Task: estimate the ML-r²SCAN result for LaZn4 on 4H-SiC(0001).
Answer: interface energy 1.73 J/m²

Q: What does ML-r²SCAN give for a film of PdCu₃ on CdSe (0001)?
A: The interface energy is 0.79 J/m².

Task: estimate the ML-r²SCAN result for a film of VPt on CdZnTe₂ (001).
Answer: interface energy 1.11 J/m²

Task: estimate the ML-r²SCAN result for a film of FeB₄ on BP (001).
Answer: interface energy 1.87 J/m²

Q: What does ML-r²SCAN give for a film of Au₂Bi on BeTe (001)?
A: The interface energy is 0.40 J/m².

Q: What does ML-r²SCAN give for TaN on AlSb(001)?
A: The interface energy is -0.82 J/m².

Q: What does ML-r²SCAN give for a film of Lu₅Si₃ on Si (110)?
A: The interface energy is 0.83 J/m².

Q: What does ML-r²SCAN give for a film of Ti₃SiC₂ on Ga₂AsSb (001)?
A: The interface energy is -0.67 J/m².